Formula; Symmetry; Case; Theory; Remark; Result
ScUSnBi; Pm-3m; -; ML-DFT-r2SCAN; -; mean sound speed 1.9 km/s
Ba₆Ca₂V₂Si₃W₃; R-3m; -; ML-DFT-r2SCAN; -; formation energy with spin-orbit coupling -0.1 eV/atom
CsPO₂Se; P-1; -; ML-r²SCAN+rVV10; -; zero point energy 64 meV/atom
C₁₀H₁₀Br₂MgN₆V₂; P-1; -; ML-r²SCAN+rVV10 shifted to the HSE06 gap; -; onset of direct absorption at 10 per μm 4.0 eV
In4Ni7Zn6; Im-3m; -; ML-DFT-PBEsol; -; size of the spin polarisation at Fermi level 7 %
C6H6MgCl2N4; P21/c; -; ML-r²SCAN+rVV10; -; elastic constant (C11) 29 GPa
Ga₁₀NiIr₁₀; Pmmm; -; ML-DFT-r2SCAN; -; reflectance (550 nm) 48 %
MgBe₂O₃; Cmc2₁; -; ML-DFT-r2SCAN; -; hydrostatic bulk modulus 179 GPa
K₃Ca₂BiO₆; Fddd; -; ML-DFT-r2SCAN; -; electron Frohlich coupling 2.3
PdN₂; Pa-3; -; ML-DFT-r2SCAN; -; vibrational free energy (100 K) 76 meV/atom
KNaZnO₂; C2/c; -; ML-r²SCAN+U; -; estimated gap slope with log volume -3.5 eV
MgFe6In; P4/mmm; -; ML-DFT-r2SCAN; -; reflectance (650 nm) 60 %
Ba₉Mn₁₁Ir₆Pd₃O₃₉; P-3m1; -; ML-r²SCAN+U; -; universal anisotropy index 0.3
Tl₇Sn₁₁Sb₇Se₁₀S₂; P4/nmm; -; ML-r²SCAN+rVV10; -; Debye temperature of the mean phonon frequency 179 K
HfIrCu₃; P3m1; -; ML-DFT-r2SCAN; -; estimated band gap with spin-orbit coupling 0.0 eV
ordered AgGaTe₁.₅Se₀.₅; C2; -; ML-r²SCAN+rVV10 and r²SCAN; -; mean longitudinal polar phonon 23 meV
Ho₄Ir₃RuSi₄; Pm; -; ML-DFT-r2SCAN; 4f moments left out; lead of parallel spins over the best other order 0 meV per magnetic atom
Mg₃PdIr₂In₂Al; R3m; -; ML-DFT-r2SCAN; -; hydrostatic bulk modulus 118 GPa
Sc₃VMn₄; P4/mmm; -; ML-DFT-r2SCAN; -; log moment slope with log volume 0.8
YLiSeS; R-3m; -; ML-r²SCAN shifted to the HSE06 gap; -; onset of direct absorption at 1 per μm 3.8 eV
Ti₇Mn₃N₆; P4₁2₁2; -; ML-DFT-r2SCAN; -; spin polarisation at Fermi level -1 %
La₁₅YSi₂₄O₇₂; P1; -; ML-DFT-r2SCAN; -; birefringence 0.03
Ca2TiV6Zn2Ge3Rh4; P-4m2; -; ML-DFT-r2SCAN; -; interband ε2 (1 eV) 33
CaLaNi₄Si₂; P-6m2; -; ML-DFT-r2SCAN; -; interband ε2 (5 eV) 6.0
Ta₃Ni₂Si; Fd-3m; -; ML-DFT-r2SCAN; -; Young's modulus 202 GPa
CaGeSe; P-1; -; ML-r²SCAN+rVV10; -; highest plasma frequency 1.9 eV
Sc6PbO12; R-3; -; ML-DFT-r2SCAN; -; Debye temperature of the mean phonon frequency 653 K
BaY₁₄Zr₃₅Ir₂₁; Cmmm; -; ML-DFT-r2SCAN; -; resistivity times mean free path 25 ×10⁻¹⁶ Ω m²
Mg₅O₄Se; Immm; -; ML-r²SCAN with spin–orbit coupling; -; conduction spin splitting coefficient α 0.000 eV Å
AlCoSeO₆; P-31c; -; ML-r²SCAN+U; -; volume 8.8 Å³ per atom
YAlTeO₆; P-31c; T = 300 K; ML-DFT-r2SCAN; -; isochoric heat capacity 2.5 MJ/(m³ K)
Sr₂LaCoO₅; Pna2₁; -; ML-DFT-HSE06; -; estimated least direct gap 3.2 eV